A machine-learned model estimated all of the following values to approximate the stated functional; they are not calculations or measurements. Some random noise has been added.

Estimated complex binding energy for neutral defects (energy released on pairing) for the complex formed by a H atom occupying a S lattice site and a H atom occupying a S lattice site in tungstenite (S2W) (P63/mmc, hexagonal) (ML-hybrid DFT (HSE06)): 0.46 eV.
ML-hybrid DFT (HSE06) predicts the binding energy (positive if they attract) (between neutral defects) for the Ta_i–Si_Te pair in cubic ZnTe to be 3.3 eV.
ML-hybrid DFT (HSE06) | a defect pair of a titanium interstitial and an arsenic-on-oxygen substitution in rutile (TiO2) | binding energy of the complex for neutral defects (isolated defects minus complex) | 1.48 eV
System: a Ni–C defect pair (Ni_Al–C_i) in AlAs (aluminum arsenide); functional: ML-hybrid DFT (HSE06); E_bind for neutral defects (energy released on pairing): 1.64 eV.
Q: What is the ML-hybrid DFT (HSE06) binding energy for neutral pair from neutral constituents (> 0 is attractive) for a Li_i-B_i pair in ZnO? A: 0.5 eV.
Our ML-hybrid DFT (HSE06) estimate of the association energy for neutral pair from neutral constituents (> 0 is attractive) for Se on O's site next to Si on Ti's site in rutile TiO2 (P42/mnm) is about 0.4 eV.
System: interstitial zirconium paired with a zinc interstitial defect in monoclinic ZrO2; functional: ML-hybrid DFT (HSE06); pair binding energy (neutral defects, > 0 is attractive): -0.88 eV.
